Formula & Symmetry & System & Theory & Ionization potential [eV] \\
\hline
WLiSbO₆ & #60 & (010) surface, from the bulk band edges & ML-hybrid DFT (HSE06) & 9.07 \\